Rough figures, taken from calculations and perturbed at random.

For interfacial S occupying As or P lattice sites in the In₀.₅Ga₀.₅As/InP(001) heterostructure (at a coverage of 1.43 × 10¹⁴ atoms cm⁻²), the energy on the P site in the fourth atomic layer of InP relative to the main interface site expected from approximate r²SCAN is 0.02 eV.
For F as an interstitial at the interface of Si0.5Ge0.5 on Ge(001) (1.55×10¹⁴ per cm²) (remark: the alloy is an ordered stand-in), the approximate r²SCAN segregation energy relative to bulk germanium is -0.16 eV.
Estimated metastable (+5/+4) transition level below the conduction band for the sulfur–gallium complex (S_O–Gaᵢ) in beta-Ga₂O₃ (C2/m) (remark: S_O–Ga_i(+5) may not be converged) (approximate HSE): about 2.42 eV.
Turning to rhombohedral Al₄C₃ (0001)/zircon-type ZrSiO₄ (100), the approximate r2SCAN+rVV10 with HSE06 band edges VBM of Al₄C₃ relative to ZrSiO₄ amounts to about 4.35 eV.
The energy of an interstitial in bulk Si₀.₅Ge₀.₅ relative to the main interface site for Cl_i at the Si₀.₅Ge₀.₅/Ge(001) heterointerface (at a coverage of 1.55 × 10¹⁴ atoms cm⁻²) (remark: the alloy is an ordered stand-in), according to approximate r²SCAN, is about 0.01 eV.
At the approximate HSE06+SOC level, the CBM of AlAs₀.₆₂₅Sb₀.₃₇₅ relative to In₀.₁₂₅Al₀.₈₇₅As for In0.125Al0.875As/AlAs0.625Sb0.375 on In0.875Al0.125P(001) is 0.03 eV.
For reference, the approximate r²SCAN segregation energy from bulk Si₀.₅Ge₀.₅ for H as an interstitial at the interface of Si0.5Ge0.5 on Ge(001) (0.78×10¹⁴ per cm²) (remark: the alloy is an ordered stand-in) is about 0.04 eV.
Turning to 1L-TiS₃ in contact with Pb (111) (remark: this method failed a lab check: a barrier's change between two contacts, against spectra), the approximate r2SCAN+rVV10 with HSE06 band edges E_F − E_v at the interface amounts to about 0.6 eV.
Note that the approximate r²SCAN segregation energy from bulk Si₀.₇₅Ge₀.₂₅ for Mg in place of Ge or Si at the interface of Si on Si0.75Ge0.25(001) (0.83×10¹⁴ per cm²) (remark: the alloy is an ordered stand-in) is -0.09 eV.
The value we adopt for the approximate r²SCAN energy difference ΔE (P site in the bulk-like region of InP minus main interfacial site) of Bi in place of As or P at the interface of In0.5Ga0.5As on InP(001) (1.43×10¹⁴ per cm²) is about 0.09 eV.
